Np2S3 in P-1, no. 2 was studied in ML-DFT (r2SCAN), where its formation energy from the elements equals -2.1 eV/atom. Within ML-HSE06+SOC, In0.875Al0.125As0.6875P0.3125/GaAs on GaAs(001) (remark: this method failed a lab check) is found to have a conduction band discontinuity ΔEc (positive if higher in GaAs) of 0.3 eV. amorphous Ga26P9Se65 was studied in ML-r2SCAN+rVV10 (remark: a learned potential made the glass), where its Young modulus equals 25 GPa. Within ML-DFT (r2SCAN), ScMnGa4 in Cmcm, no. 63 is found to have an estimated band-gap energy of 0.0 eV. GdSi2 on an InAlAs2(001) substrate was studied in ML-r2SCAN with HSE06 band edges (remark: this method failed a lab check; 4f levels left out), where its φBn equals 0.4 eV. Within ML-r2SCAN+U, Na2MgO2F in C2/m, no. 12 is found to have a G of 45 GPa. Within ML-hybrid DFT (HSE06), C26H20N2Se2S4 in P-1, no. 2 is found to have an estimated band-gap energy of 2.0 eV. AcScO3(010) in Pnma, no. 62 (from the bulk band edges) was studied in ML-DFT (r2SCAN), where its ionisation energy equals 4.4 eV. Within ML-r2SCAN+rVV10 with HSE06 band edges, Ir(001) on SrMoO4(001) (scheelite structure) is found to have a φBn of 1.4 eV. Within ML-r2SCAN+rVV10 with HSE06 band edges, a Mg(0001)/PbBr2(100) stack (remark: this method failed a lab check) is found to have a φBn of 0.7 eV. Within ML-r2SCAN+rVV10, amorphous Ge0.26As0.29Sb0.04Te0.41 (remark: a learned potential made the glass) is found to have an energy of formation from the elements of 0.1 eV/atom. amorphous In67Hf33 oxide was studied in ML-r2SCAN+rVV10 (remark: a learned potential made the glass), where its density equals 7.8 g/cc. CaAg2HfO4 in Pbcm, no. 57 was studied in ML-hybrid DFT (HSE06), where its high-frequency dielectric constant equals 4.4. amorphous Si0.27As0.23Se0.5 was studied in ML-r2SCAN+D3 (remark: a learned potential made the glass), where its form. energy equals -0.2 eV/atom. Within ML-r2SCAN+rVV10, the (001) surface of In4SiGeSe10 in P21/c is found to have an ionisation energy of 6.1 eV. Within ML-r2SCAN+rVV10, the TiB2(10-12)/Cu(111) interface, lattice match 3 (remark: this method failed a lab check) is found to have an ideal work of separation (W_sep) of 3.5 J m-2. Within ML-r2SCAN+rVV10, Zn4SbPI2 in I-42m, no. 121 (temperature: 300) is found to have a r2SCAN-BTE orientationally averaged lattice thermal conductivity at room temperature in the isotopically pure limit of 1.4 W/mK. Ti5Ge3 on an AlN(0001) substrate was studied in ML-r2SCAN with HSE06 band edges (remark: this method failed a lab check), where its φBn equals 2.1 eV. a β-Ga2O3/β-(Al0.625Ga0.375)2O3 heterostructure grown on β-Al0.75Ga1.25O3(−201) was studied in an ML model of a dielectric-dependent hybrid+SOC (remark: this method failed a lab check), where its valence band discontinuity ΔEv (positive if higher in β-Ga2O3) equals 0.3 eV. Within ML-DFT (r2SCAN), ErPt2 on an In2AsP(110) substrate is found to have an areal energy density of the interface of 0.4 J m-2. amorphous Al0.76Ba0.24O1.38 was studied in ML-r2SCAN+rVV10 (remark: a learned potential made the glass), where its energy of formation from the elements equals -3.3 eV/atom. Within ML-HSE06+SOC, a CdSTe (Te content 87.5%)/InPSb (Sb content 37.5%) heterostructure grown on CdTe(001) (remark: this method failed a lab check) is found to have a conduction band discontinuity ΔEc (positive if higher in InP0.625Sb0.375) of -0.6 eV. La2GaSi4Pt4Au5 in P2_1/c, no. 14 was studied in ML-DFT (LDA), where its bulk modulus K equals 159 GPa. amorphous Ta86Zr14 oxide was studied in ML-DFT (r2SCAN) (remark: a learned potential made the glass), where its static relative permittivity equals 20.